Estimates, from a fitted model

Each compound, then its ML-estimated formation enthalpy [eV atom⁻¹]
Ag₃P 0.03
NaHCF₃ -1.91
Tl₂GeF₆ -2.35
SCl₄ -0.30
LiSb₃ -0.21
MgN₂ -0.31
La₂Fe₂O₅ -2.76
AgGdF4 -3.27
CuPbCl₄ -1.01
Ba₂PI -1.64
Ti₉.₅₄₂Pd₀.₃₀₉₄Rh₀.₁₃₂₆Sn₃.₀₁₆ -0.38
NdLaO3 -3.74
MnSn₃Rh -0.33
La₃Si₂₂ -0.19
AsTeCl (space group P3m1) -0.36
FeAg 0.25